Every entry in this file is a machine-learned estimate of what the listed functional would return, not a calculated or measured result. Some random noise has been added.

Entry for an interstitial Na atom adjacent to Ge-site Br in zinc blende Si0.5Ge0.5 (an ordered alloy): estimated HSE association energy (neutral defects, positive = bound) = 1.3 eV.
Estimated pair binding energy (neutral pair from neutral constituents, positive if bound) for the Ag_Ge-N_Ge complex in Ge (germanium) (estimated HSE): about 1.77 eV.
With the estimated HSE functional, the pair binding energy for neutral pair from neutral constituents (> 0 is attractive) for an Au–Na defect pair (Au_i–Na_i) in zinc-blende Si0.5Ge0.5 (an ordered alloy) works out to 1.1 eV.
Here the binding energy (neutral pair from neutral constituents, positive means attraction) for the Al-Zn pair (Al<sub>Ge</sub>–Zn<sub>i</sub>) in zinc-blende SiGe (long-range-ordered alloy) is given by estimated HSE as about 1.5 eV.
The table lists the estimated HSE binding energy (positive if they attract) (between neutral defects) for the Na–Ba complex (Na$_\text{i}$–Ba$_\text{Ge}$) in α-germanium as 1.6 eV.
Based on estimated HSE, the binding energy (neutral defects, positive if bound) for Ru on Ge's site next to Ru on Si's site in zinc-blende SiGe (F-43m, an ordered alloy) is estimated at about 0.5 eV.
As for the complex formed by Mo in an interstitial position and a substitutional Ti atom (Mo$_\text{i}$–Ti$_\text{Ge}$) in α-germanium, the complex binding energy (neutral defects, energy released on pairing) with estimated HSE comes out at 2.0 eV.
Note that the estimated HSE binding energy (positive if they attract) (between neutral defects) for the complex formed by the Na interstitial and Ba on the Si site in zinc-blende SiGe (F4̄3m, chemically ordered alloy) is 2.1 eV.
Here the E$_{bind}$ (neutral pair from neutral constituents, positive = bound) for substitutional lithium neighboring the iron interstitial in Ge is given by estimated HSE as about 1.9 eV.
